Surrogate-model predictions

Compound & Theory & Remark & Result \\
\hline
cubic LaSe(100)/hexagonal CrSi$_{2}$(10-10) interface & surrogate r²SCAN+rVV10 & this method failed a lab check: work of separation & work of separation per unit area 2.35 J m-2 \\
hexagonal MoP(10-11)/orthorhombic W$_{2}$C(101) interface & surrogate r²SCAN+rVV10 & - & work of separation per unit area 4.19 J m-2 \\
cubic ThGe(100)/cubic Rh(100) interface & surrogate r²SCAN+rVV10 & - & work of separation per unit area 4.1 J m-2 \\
tetragonal MnPt(101)/cubic NdCd(111) interface & surrogate r²SCAN+rVV10 & - & work of separation per unit area 2.88 J m-2 \\
cubic ScPt$_{3}$(110)/orthorhombic YGe(010) interface & surrogate r²SCAN+rVV10 & - & work of separation per unit area 4.12 J m-2 \\
F-43m GaAs(110) on Fd-3m C(110) & surrogate r²SCAN+rVV10 & - & work of separation per unit area 2.35 J m-2 \\
cubic Ir(111)/hexagonal PtSn(10-11) interface & surrogate r²SCAN+rVV10 & - & work of separation per unit area 3.19 J m-2 \\
P41212 Ti5Si4(001) on P4/mmm TiAlN2(001) [rock salt (100)] & surrogate r²SCAN+rVV10 & - & work of separation per unit area 2.92 J m-2 \\
monoclinic NbTe$_{2}$(20-1)/tetragonal Ta$_{5}$Si$_{3}$(110) interface & surrogate r²SCAN+rVV10 & - & work of separation per unit area 1.92 J m-2 \\
cubic VH$_{2}$(111)/hexagonal NbN(10-10) interface & surrogate r²SCAN+rVV10 & - & work of separation per unit area 2.11 J m-2 \\
hexagonal NbGe$_{2}$(0001)/cubic Li(110) interface & surrogate r²SCAN+rVV10 & - & work of separation per unit area 1.91 J m-2 \\
Fm-3m LaBi(100) on Fm-3m LiI(100) & surrogate r²SCAN+rVV10 & this method failed a lab check: work of separation & work of separation per unit area 0.31 J m-2 \\
cubic DyH$_{2}$(111)/tetragonal Ni$_{2}$B(110) interface & surrogate r²SCAN+rVV10 & - & work of separation per unit area 3.05 J m-2 \\
I41/amd ZrSiO4(110) on P42/mnm MgTa2O6(100) & surrogate r²SCAN+rVV10 & - & work of separation per unit area 2.43 J m-2 \\
tetragonal NbAs(001)/orthorhombic WP$_{2}$(021) interface & surrogate r²SCAN+rVV10 & - & work of separation per unit area 3.73 J m-2 \\
cubic GaN(110)/orthorhombic CaZrO$_{3}$(100) interface & surrogate r²SCAN+rVV10 & - & work of separation per unit area 1.81 J m-2 \\
cubic Au(100)/cubic ZrOS(100) interface & surrogate r²SCAN+rVV10 & this method failed a lab check: work of separation & work of separation per unit area 1.45 J m-2 \\
Pnma PtSi(011) on P63mc CuI(10-10) & surrogate r²SCAN+rVV10 & this method failed a lab check: work of separation & work of separation per unit area 0.84 J m-2 \\
cubic LiCl(100)/tetragonal BiOI(001) interface & surrogate r²SCAN+rVV10 & - & work of separation per unit area 0.18 J m-2 \\
Pm-3n Mo3Ge(111) on Pnnm InS(101) & surrogate r²SCAN+rVV10 & this method failed a lab check: work of separation & work of separation per unit area 2.46 J m-2 \\
hexagonal MoN(10-10)/cubic Rh(100) interface & surrogate r²SCAN+rVV10 & - & work of separation per unit area 4.07 J m-2 \\
rhombohedral KYS$_{2}$(10-14)/cubic TlBr(110) interface & surrogate r²SCAN+rVV10 & - & work of separation per unit area 0.5 J m-2 \\
tetragonal Pt$_{2}$Si(101)/cubic Co$_{2}$FeAl(110) interface & surrogate r²SCAN+rVV10 & - & work of separation per unit area 3.21 J m-2 \\
cubic Pt(100)/hexagonal K$_{3}$P(10-10) interface & surrogate r²SCAN+rVV10 & this method failed a lab check: work of separation & work of separation per unit area 1.16 J m-2 \\
tetragonal Nb$_{4}$N$_{5}$(100)/trigonal InSiTe$_{3}$(0001) interface & surrogate r²SCAN+rVV10 & this method failed a lab check: work of separation & work of separation per unit area 1.18 J m-2 \\
rhombohedral Sb(0001)/hexagonal Ta$_{5}$N$_{6}$(0001) interface & surrogate r²SCAN+rVV10 & - & work of separation per unit area 1.79 J m-2 \\
Sr(111) on B-ended MoB2(0001) (rhombohedral MoB2 structure) & surrogate r²SCAN+rVV10 & this method has passed no lab check, and failed one on pairs that react & interface separation energy 2.92 J m-2 \\
tetragonal W$_{2}$B(211)/tetragonal Ba$_{2}$SnO$_{4}$(001) interface & surrogate r²SCAN+rVV10 & this method failed a lab check: work of separation & work of separation per unit area 1.41 J m-2 \\
Fm-3m Ac(100) on Fm-3m Pt(111) & surrogate r²SCAN+rVV10 & - & work of separation per unit area 4.08 J m-2 \\
rhombohedral MoB$_{2}$(10-14)/cubic LaSe(100) interface & surrogate r²SCAN+rVV10 & - & work of separation per unit area 2 J m-2 \\
hexagonal Re(10-10)/monoclinic LaNbO$_{4}$(110) interface & surrogate r²SCAN+rVV10 & this method failed a lab check: work of separation & work of separation per unit area 1.27 J m-2 \\
hexagonal La(0001)/cubic Pd(111) interface & surrogate r²SCAN+rVV10 & - & work of separation per unit area 4.31 J m-2 \\